Estimated by a model fitted to DFT

Task: estimate the ML-predicted HSE06 result for the Mg_Hf-W_Hf complex in HfO2 (space group Pca21).
Answer: fixed-charge binding energy (q = -1) 0.56 eV